Estimated by a model fitted to DFT

[ML-HSE06] o-hafnia [Pca2_1, no. 29], La–Fe complex (La(Hf)–Fe(i)): pairing energy ((La(Hf)–Fe(i))^+1 from La(Hf)^-1 + Fe(i)^+2, > 0 is attractive) = 0.64 eV
[estimated HSE06] 4H-silicon carbide, Na–O complex (Na(i)–O(i)): pairing energy ((Na(i)–O(i))^+1 from Na(i)^+1 + O(i)^0, > 0 is attractive) = 0.73 eV